Estimates for ideal, clean interfaces

Within ML-estimated r2SCAN+rVV10, a film of Rh₂P(100) on ZrCoBi(100) (remark: this method failed a lab check: work of separation) is found to have a separation work of 3.7 J m-2.